Approximate values: calculated results with some random noise added.

For reference, the approximate hybrid DFT (HSE06) binding energy of the complex for neutral defects (positive if bound) for the (Ga_Zr–F_O) defect complex in monoclinic zirconium(IV) oxide (P21/c) is 4.61 eV.
The binding energy of the complex for neutral defects (positive if bound) for a vacancy of Si next to a vacancy of Si in 3C-SiC (F-43m) (remark: v_Si–v_Si(0) can rearrange into a lower defect; v_Si can rearrange into a lower defect), according to approximate hybrid DFT (HSE06), is 0.29 eV.
For reference, the approximate hybrid DFT (HSE06) binding energy of the complex for neutral defects (positive if bound) for F on N's site next to Ge on Ga's site in wurtzite GaN (P63mc) is 0.79 eV.
Method: approximate hybrid DFT (HSE06); property: binding energy of the complex for neutral defects (positive if bound); structure: Si on Al's site next to a vacancy of Al in zinc-blende AlAs (F-43m) (remark: Si_Al–v_Al can rearrange into a lower defect; v_Al can rearrange into a lower defect); value: about 1.4 eV.
The predicted binding energy of the complex for neutral defects (positive if bound) for the (Sn_Si–S_O) defect complex in alpha-quartz silicon(IV) oxide (P3221), using approximate hybrid DFT (HSE06), is 0.72 eV.
The table lists the approximate hybrid DFT (HSE06) binding energy of the complex for neutral defects (positive if bound) for K on Sn's site next to a vacancy of Sn in α-SnO (P4/nmm) as -0.04 eV.
